ML estimates.

ML-r²SCAN gives the (100) surface of AlFeZr [Amm2] a work function φ of 3.98 eV.